Machine-learning estimates, not calculations

crystal  symmetry  system  method  remark  result
sinoite (Si₂N₂O)  -  Li interstitial paired with a substitutional Te impurity at the O site  ML-HSE  shallow levels aren't counted  (2+/+) defect level below the bottom of the conduction band 6.13 eV
θ-Al₂O₃  -  interstitial Ru (Ruᵢ) diffusion, doubly positive  estimated HSE  -  migration barrier 1.28 eV
diamond-cubic Ge  -  Cr–vacancy pair moving on the Ge sublattice, net charge 0  ML-predicted r²SCAN  -  migration barrier 1.06 eV
wurtzite GaN  P6₃mc, No. 186  substitutional Si impurity at the N site paired with a substitutional C impurity at the Ga site  ML-predicted HSE  shallow levels aren't counted  (+/0) defect level above the top of the valence band 1.17 eV
bulk 2H-WSe₂  -  interstitial As (Asᵢ) diffusion, singly negative  ML-estimated r²SCAN  -  migration barrier 1.1 eV
zinc-blende CdTe  -  interstitial C (Cᵢ) diffusion, net charge 0  ML-estimated r²SCAN  -  migration barrier 0.77 eV
SiC  P63mc  In migration by the vacancy mechanism, 4H, on C's site, paired with a vacancy of C, charge +1  ML-r²SCAN  -  migration barrier 5.13 eV
wurtzite AlN  -  interstitial Cr (Crᵢ) diffusion, doubly positive  ML-predicted r²SCAN  -  migration barrier 2.4 eV
InGaZnO₄  P2/m, No. 10  substitutional S impurity at the O site paired with a substitutional Al impurity at the Zn site, alloy in an ordered configuration  ML-HSE  -  complex binding energy for Al_Zn (q = +1) + S_O (q = 0) -> (Al_Zn-S_O) (q = +1) (energy released on pairing) -0.15 eV
rhombohedral perovskite LaAlO₃  -  substitutional Re impurity at the Al site paired with a substitutional Ba impurity at the La site  ML-estimated HSE  shallow levels aren't counted  (+/0) defect level above the top of the valence band 3.16 eV
m-HfO₂  -  Na interstitial paired with a Hf-on-O antisite  ML-predicted HSE  shallow levels aren't counted  (7+/5+) defect level above the top of the valence band 2.05 eV
α-quartz SiO2  P3221  Ag on Si's site next to interstitial Cu  ML-predicted HSE  shallow levels aren't counted  (+/0) defect level above the top of the valence band 2.03 eV
monoclinic ZrO₂  -  Fe interstitial paired with a substitutional Li impurity at the Zr site  ML-HSE  -  complex binding energy for n-type limit, EF = Ec (energy released on pairing) 0.51 eV
rutile SnO2  P42/mnm  Sb on Sn's site next to interstitial Ni  ML-predicted HSE  -  complex binding energy for Sb_Sn (q = +1) + Niᵢ (q = +2) -> (Sb_Sn-Niᵢ) (q = +3) (energy released on pairing) -0.84 eV
bixbyite Sc₂O₃  -  interstitial Ca (Caᵢ) diffusion, doubly positive  ML-r²SCAN  -  migration barrier 1.84 eV
bixbyite In₂O₃  -  interstitial Zn (Znᵢ) diffusion, net charge 0  surrogate HSE  -  migration barrier 0.69 eV
zinc-blende ZnSe  -  interstitial Mo (Moᵢ) diffusion, singly positive  estimated HSE  -  migration barrier 0.73 eV
rutile GeO₂  P4₂/mnm, No. 136  substitutional C impurity at the Ge site paired with a substitutional Be impurity at the Ge site  estimated HSE  -  complex binding energy for p-type limit, EF = Ev (energy released on pairing) 1.02 eV
diamond cubic Si  -  Au on a lattice site paired with Al on a lattice site  ML-predicted HSE  -  complex binding energy for Al_Si (q = -1) + Au_Si (q = 0) -> (Al_Si-Au_Si) (q = -1) (energy released on pairing) 0.71 eV
zinc-blende InP  -  Ni interstitial paired with a substitutional Ga impurity at the P site  ML-predicted HSE  -  complex binding energy for Ga_P (q = -1) + Niᵢ (q = 0) -> (Ga_P-Niᵢ) (q = -1) (energy released on pairing) 0.6 eV
zinc-blende GaAs  F4̄3m, No. 216  substitutional Zn impurity at the Ga site paired with a substitutional Sr impurity at the Ga site  estimated HSE  shallow levels aren't counted  (+/0) defect level above the top of the valence band 0.01 eV
ZnO  P63mc  B migration by the vacancy mechanism, wurtzite, on Zn's site, paired with a vacancy of Zn, charge -1  ML-predicted HSE  -  migration barrier 2.08 eV
hexagonal La₂O₃  -  interstitial Pd (Pdᵢ) diffusion, net charge 0  ML-predicted HSE  -  migration barrier 0.77 eV
zircon-type HfSiO₄  -  interstitial vanadium diffusion, net charge +5  ML-predicted r²SCAN  -  migration barrier 1.13 eV
rutile TiO₂  -  Co interstitial paired with a substitutional Al impurity at the Ti site  ML-estimated HSE  shallow levels aren't counted  (0/-) defect level above the top of the valence band 3.12 eV
cubic diamond (C)  -  Te on a lattice site paired with Mg on a lattice site  ML-HSE  shallow levels aren't counted  (2+/+) defect level above the top of the valence band 1.34 eV
zircon (ZrSiO₄)  -  substitutional La impurity at the Si site paired with a substitutional Cl impurity at the O site  ML-predicted HSE  -  complex binding energy for neutral pair from neutral constituents (energy released on pairing) 5.6 eV
cubic Y2O3  Ia-3  Ga on O's site next to In on Y's site  ML-predicted HSE  -  complex binding energy for Ga_O (q = -1) + In_Y (q = 0) -> (Ga_O-In_Y) (q = -1) (energy released on pairing) 0.99 eV
zinc-blende ZnS  -  interstitial Al (Alᵢ) diffusion, triply positive  ML-predicted HSE  -  migration barrier 1.64 eV
Cu₂O  Pn3̄m, No. 224  substitutional Te impurity at the O site paired with a substitutional Li impurity at the Cu site  surrogate HSE  shallow levels aren't counted  (2+/+) defect level above the top of the valence band 0.31 eV
MgO  Fm-3m  Sc on Mg's site next to interstitial Cu  ML-HSE  shallow levels aren't counted  (3+/2+) defect level above the top of the valence band 1.92 eV
HfZrO4  Pc  Ta on Hf's site next to interstitial N, an ordered alloy  ML-predicted HSE  -  complex binding energy for Ta_Hf (q = +1) + Nᵢ (q = -1) -> (Ta_Hf-Nᵢ) (q = 0) (energy released on pairing) 0.45 eV